Machine-learning estimates for possibly hypothetical materials (not calculations):

In0.3125Al0.6875P/Si0.78125Ge0.21875 heterostructure, strained to Ge (110) by ML-HSE06+SOC (remark: this method failed a lab check) => VBO (first layer − the second layer) -0.84 eV
InAs0.6875P0.3125/Cd0.8125Mg0.1875Se0.25Te0.75 heterostructure, strained to GaAs (001) by ML-HSE06+SOC (remark: this method failed a lab check) => VBO (first layer − the second layer) -0.08 eV
InAs0.5625P0.4375/InAs0.375P0.625 heterostructure, strained to InAs (001) by ML-HSE06+SOC (remark: this method failed a lab check) => VBO (first layer − the second layer) 0.04 eV
GaAs0.375P0.625/GaAs0.0625P0.9375 heterostructure, strained to GaAs (001) by ML-HSE06+SOC (remark: this method failed a lab check) => VBO (first layer − the second layer) 0.08 eV
AlAs0.75Sb0.25/In0.5625Ga0.4375As0.8125P0.1875 heterostructure, strained to In0.75Al0.25As (001) by ML-HSE06+SOC (remark: this method failed a lab check) => VBO (first layer − the second layer) -0.12 eV
Si0.625Ge0.3125Sn0.0625/Hg0.3125Mg0.6875S heterostructure, strained to Si0.75Ge0.25 (001) by ML-HSE06+SOC (remark: this method failed a lab check) => VBO (first layer − the second layer) 1.69 eV
In0.1875Al0.125Ga0.6875As/Hg0.5Mg0.5S heterostructure, strained to InP (001) by ML-HSE06+SOC (remark: this method failed a lab check) => VBO (first layer − the second layer) 1.28 eV
Al0.5Ga0.5As/AlAs0.25P0.75 heterostructure, strained to GaAs (001) by ML-HSE06+SOC (remark: this method failed a lab check) => VBO (first layer − the second layer) 0.54 eV
In0.75Ga0.25As/Al0.6875Ga0.3125Sb heterostructure, strained to InP (001) by ML-HSE06+SOC (remark: this method failed a lab check) => VBO (first layer − the second layer) -0.52 eV
In0.625Al0.375As0.625Sb0.375/GaAs on In0.125Al0.875Sb(001) by ML-HSE06+SOC (remark: this method failed a lab check) => VBO (first layer − the second layer) -0.24 eV
In0.5Ga0.5As/Si heterostructure, strained to Ge (110) by ML-HSE06+SOC (remark: this method failed a lab check) => VBO (first layer − the second layer) 0.32 eV
AlAs0.3125Sb0.6875/In0.75Al0.125Ga0.125As0.75Sb0.25 heterostructure, strained to GaSb (001) by ML-HSE06+SOC (remark: this method failed a lab check) => VBO (first layer − the second layer) -0.08 eV
AlAs0.875Sb0.125/In0.5Ga0.5As0.5625P0.4375 heterostructure, strained to GaAs0.9375Sb0.0625 (001) by ML-HSE06+SOC (remark: this method failed a lab check) => VBO (first layer − the second layer) -0.19 eV
InAs0.8125P0.1875/Hg0.4375Zn0.5625S0.125Te0.875 heterostructure, strained to GaSb (001) by ML-HSE06+SOC (remark: this method failed a lab check) => VBO (first layer − the second layer) -0.18 eV
Si0.71875Ge0.28125/Si0.375Ge0.625 heterostructure, strained to Si0.5Ge0.5 (110) by ML-HSE06+SOC (remark: this method failed a lab check) => VBO (first layer − the second layer) -0.27 eV
Ge/Si0.71875Ge0.28125 heterostructure, strained to Si0.25Ge0.75 (110) by ML-HSE06+SOC (remark: this method failed a lab check) => VBO (first layer − the second layer) 0.55 eV